{"formula": "Ca7La10Sb10Pb3Au7", "sg": "P63/mmc", "xc": "ML-r2SCAN+rVV10", "mean linear CTE at 300 K [ppm/K]": 12.5}
{"formula": "Si-Ca-O-N glass (cation ratio Si:Ca = 80:20, N/(N+O) = 0.19)", "xc": "ML-r2SCAN+rVV10", "remark": "a learned potential made the glass", "mass density [g/cm³]": 2.61}
{"formula": "In₂Ga (123)", "sg": "Immm", "xc": "ML-r2SCAN", "workfunction [eV]": 4.01}
{"formula": "monolayer GaSe on PdBi2", "xc": "ML-r2SCAN+rVV10", "unrelaxed work of separation W_sep [J/m²]": 0.27}
{"formula": "InSb3P4", "sg": "Pmn21", "case": "(010) surface", "xc": "ML-r2SCAN", "E_surf [J/m²]": 0.14}
{"formula": "YHoGa", "sg": "P4/nmm", "case": "(001) surface", "xc": "ML-RPBE", "N adsorption energy (RPBE) [eV]": -1.70}
{"formula": "C₂₂H₂₈Br₂N₄O₂PtSe₂", "sg": "P1̄", "xc": "ML-r2SCAN+rVV10", "electron band mass [m_0]": 5.7}
{"formula": "La₃TaO₇(001)/SnTe(100) stack", "xc": "ML-r2SCAN+rVV10 with HSE06 band edges", "valence-band edge of the film above that of the substrate [eV]": -3.40}
{"formula": "Hf₅GaSb₃ (101̄0)", "sg": "P6₃/mcm", "xc": "an ML model of the study of adsorption in HSE06+D4 (starting from r2SCAN's structures)", "adsorption energy ΔE_H calculated with HSE06+D4 [eV]": -1.30}
{"formula": "non-crystalline Ta–Y (94 at.% Ta and 6 at.% Y, 2.565 g/cc)", "xc": "ML-r2SCAN+rVV10", "remark": "a learned potential made the glass", "E-modulus [GPa]": 141}
{"formula": "a-ZrO₂ covered by Be₃Ti, with 7 interfacial O atoms per nm²", "xc": "ML-r2SCAN", "remark": "a learned potential made the glass; this method failed a lab check", "effective gate work function φm,eff [eV]": 3.76}
{"formula": "thallium magnesium fluoride", "sg": "Pm3̄m", "case": "neutral missing fluorine atom, F-rich limit", "xc": "ML-r2SCAN", "energy of formation [eV]": 6.33}
{"formula": "SrAs2O6", "sg": "C2/c", "case": "(010) surface", "xc": "ML-r2SCAN", "IP [eV]": 7.93}
{"formula": "Sc₇P₈", "sg": "P1̄", "xc": "ML-r2SCAN", "shear modulus G [GPa]": 59}
{"formula": "ScPd2Ga on c-BN(001)", "xc": "ML-r2SCAN with HSE06 band edges", "remark": "this method failed a lab check", "Schottky barrier Φn [eV]": 3.11}
{"formula": "(Ag,Gd)Ox-inserted amorphous SiO₂/HfO₂ (inserted cations: 75% Ag, 25% Gd)", "xc": "ML-r2SCAN", "remark": "a learned potential made the glass; this method failed a lab check; the HfO2 is largely crystalline", "shift in threshold voltage [V]": -0.887}